Estimated by a model fitted to DFT

| crystal | theory | remark | result |
|---|---|---|---|
| Ta(110) (Im-3m) on top of Sc2O2S(0001) (P63/mmc) | estimated r2SCAN+rVV10 | this method failed a lab check: work of separation | work of separation per unit area 1.83 J/m^2 |
| Zn(10-10) (P63/mmc) on top of YIr2(110) (Fd-3m) | estimated r2SCAN+rVV10 | - | work of separation per unit area 3.43 J/m^2 |
| Fm-3m La(111) on Pnma CaZrO3(100) | estimated r2SCAN+rVV10 | this method failed a lab check: work of separation | work of separation per unit area 1.69 J/m^2 |
| In(101) (I4/mmm) on top of ScPd3(100) (Pm-3m) | estimated r2SCAN+rVV10 | - | work of separation per unit area 2.97 J/m^2 |
| Ag(111)–β-NaFeO2-type MgSiN2(100) interface | estimated r2SCAN+rVV10 | this method failed its lab check | interface separation energy 1.29 J/m^2 |
| V(110)–Zr-terminated orthorhombic perovskite-type CaZrO3(010) interface | estimated r2SCAN+rVV10 | this method failed a lab check: a work of adhesion's change between two substrates | interface separation energy 2.24 J/m^2 |
| Ga(010)–HfO2(101) (tetragonal zirconia type) interface | estimated r2SCAN+rVV10 | this method failed a lab check: a work of adhesion's change between two substrates | interface separation energy 0.75 J/m^2 |
| Pb(111) (Fm-3m) on top of W2C(101) (Pbcn) | estimated r2SCAN+rVV10 | - | work of separation per unit area 2.62 J/m^2 |
| P-3m1 Ni2In3(0001) on Fm-3m CeO2(111) | estimated r2SCAN+rVV10 | this method failed a lab check: work of separation | work of separation per unit area 0.92 J/m^2 |
| Co2FeAl(110) (Fm-3m) on top of Y2C(10-14) (R-3m) | estimated r2SCAN+rVV10 | - | work of separation per unit area 2.43 J/m^2 |
| P63/mmc Co(10-11) on Fm-3m Co2FeAl(110) | estimated r2SCAN+rVV10 | - | work of separation per unit area 4.92 J/m^2 |
| Pd3Sn(111) (Pm-3m) on top of PrSF(001) (P4/nmm) | estimated r2SCAN+rVV10 | this method failed a lab check: work of separation | work of separation per unit area 1.08 J/m^2 |
| P21/c LaTaO4(001) on Pm-3m LaAlO3(110) | estimated r2SCAN+rVV10 | - | work of separation per unit area 1.85 J/m^2 |
| Y(0001)–Co2Si-type Ni2Si(210) interface | estimated r2SCAN+rVV10 | this method has passed no lab check, and failed one on pairs that react | interface separation energy 3.53 J/m^2 |
| Ni3C(10-14) (R-3c) on top of Pb2ZrTiO6(100) (I4mm) [perovskite (110)] | estimated r2SCAN+rVV10 | this method failed a lab check: work of separation | work of separation per unit area 2.02 J/m^2 |
| W(100) (Im-3m) on top of Ni3Sn4(001) (C2/m) | estimated r2SCAN+rVV10 | - | work of separation per unit area 3.53 J/m^2 |